compound; space group; case; functional; remark; result
AlGaGeO5; No. 58; -; ML-r2SCAN, quasi-harmonic to first order; -; mean linear thermal expansion at 300 K by r2SCAN 4.9 10⁻⁶/K
Co4Ni2Sn3Sb3; Pmmm; -; ML-DFT-r2SCAN; -; predicted band gap 0.00 eV
ZnIn2TiN4; No. 2; -; ML-r2SCAN+rVV10; -; bulk modulus 150 GPa
film of trigonal PtSe2(0001) on cubic BP(110), coincidence cell 3; -; -; ML-r2SCAN+rVV10; this method failed a lab check; work of separation 0.33 J/m²
Cu5Zn2O7; No. 12; (401) surface; ML-DFT-r2SCAN; -; ionization potential 5.13 eV
Hf4Sn; No. 47; -; ML-DFT-r2SCAN; -; energy of formation -0.18 eV per atom
tetragonal Ba2CaWO6(101) with an orthorhombic PtSi(011) overlayer; -; -; ML-r2SCAN+rVV10 with HSE06 band edges; this method failed a lab check; electron barrier 0.84 eV
Ni8In2P; No. 123; (111) surface; ML-DFT-PBEsol; -; work function 4.62 eV
Rb3Cd2MnCl9; No. 164; -; ML-r2SCAN+U; -; mean electron mass 0.35 electron masses
CuPd(110) deposited on BP(110) (zinc blende structure); -; -; ML-r2SCAN+rVV10; this method failed a lab check; work of separation 2.72 J/m²
CdS0.3125Se0.5625Te0.125/HgxMg1−xSe (x = 0.5) heterostructure, strained to ZnTe (001); -; -; ML-HSE06 + SOC; this method failed a lab check; hole barrier from the first layer into the second 0.13 eV
LiAt·2H2O; No. 2; -; ML-DFT-HSE06; -; predicted band gap 4.15 eV
non-crystalline GeZnAlSnOx (Ge:Zn:Al:Sn = 30:27:22:21); -; -; ML-DFT-r2SCAN; a learned potential made the glass; static dielectric constant 10.9
CsNbH2Cl8; No. 2; -; ML-r2SCAN+rVV10; -; mean electron mass 5.6 electron masses
Ge2TeS6; P21/c; -; ML-DFT-HSE06; -; electronic permittivity 6.07
amorphous Si18S32Ga50; -; -; ML-r2SCAN+D3; a learned potential made the glass; formation energy -0.42 eV/atom
non-crystalline SiBAlOx (Si:B:Al = 51:34:15); -; -; ML-r2SCAN+rVV10; a learned potential made the glass; formation energy -2.84 eV/atom
In0.125Al0.6875Ga0.1875N/In0.375Ga0.625N on AlN(0001); -; -; ML-HSE06 + SOC; this method failed a lab check; hole barrier from the first layer into the second -0.80 eV
PrHoB2N4; No. 155; (01-12) surface; ML-DFT-r2SCAN; 4f levels left out; ionization potential 3.22 eV
SrCu4Ag; Cmmm; -; ML-DFT-r2SCAN; -; plasma frequency 6.02 eV
Sc2RhPt; No. 225; -; ML-DFT-r2SCAN; -; predicted band gap 0.00 eV
non-crystalline Hf-Sr-O-N (cation ratio Hf:Sr = 59:41, N/(N+O) = 0.13); -; -; ML-DFT-r2SCAN; a learned potential made the glass; static dielectric constant 16.0
GdNbO3; P21; Nb on Gd's site, in the growth that favours it most; ML-r2SCAN with HSE06 band edges; further charges may be stable; formation energy with Fermi level in mid gap 2.03 eV
film of cubic SrHg(110) on tetragonal TiAl(101); -; -; ML-r2SCAN+rVV10; this method failed a lab check; work of separation 1.80 J/m²